Machine-learning estimates, not calculations

[estimated HSE06 hybrid DFT] hafnium zirconate (space group Pc), Sr incorporated on the Hf sublattice neighboring Re incorporated on the Zr sublattice, modeled as an ordered alloy: binding energy (positive if they attract) (Re_Zr(0) + Sr_Hf(-2) → Re_Zr–Sr_Hf(-2)) = 0.21 eV
[estimated HSE06 hybrid DFT] C (space group Fd-3m), Ge on C's site next to interstitial Mn: binding energy (positive if they attract) (Ge_C(0) + Mn_i(+2) → Ge_C–Mn_i(+2)) = 0.3 eV
[surrogate HSE06 hybrid DFT] gallium(III) nitride, In incorporated on the Ga sublattice neighboring Hf incorporated on the Ga sublattice: binding energy (positive if they attract) (Hf_Ga(+1) + In_Ga(0) → Hf_Ga–In_Ga(+1)) = 0.02 eV
[estimated HSE06 hybrid DFT] germanium, Te at a substitutional site neighboring Mg at a substitutional site: binding energy (positive if they attract) (between neutral defects) = 3.03 eV
[ML-HSE06 hybrid DFT] low quartz (silicon dioxide), Fe incorporated on the Si sublattice neighboring C incorporated on the Si sublattice: binding energy (positive if they attract) (C_Si(0) + Fe_Si(-1) + e⁻ → C_Si–Fe_Si(-2)) = 0.66 eV
[surrogate HSE06 hybrid DFT] BN (space group F-43m), interstitial C next to interstitial Cl: binding energy (positive if they attract) (between neutral defects) = 2.8 eV
[surrogate HSE06 hybrid DFT] monoclinic gallia, Zn incorporated on the Ga sublattice neighboring B incorporated on the Ga sublattice: binding energy (positive if they attract) (between neutral defects) = 0.44 eV
[ML-HSE06 hybrid DFT] indium gallium zinc oxide (space group P2/m), Zn vacancy neighboring Y incorporated on the Zn sublattice, modeled as an ordered alloy: binding energy (positive if they attract) (Fermi level at the valence band's top) = -0.09 eV